Output of a DFT surrogate for possibly hypothetical materials

[ML-r2SCAN meta-GGA] Th2Zn5Ge (I4mm): hyperbolic window width = 0.00 eV
[ML-r2SCAN meta-GGA] La2RhPr3P4 (P-4m2): volume-normalised absorption cross-section of a small spherical particle in water over 700–1350 nm = 6.6 μm²/μm³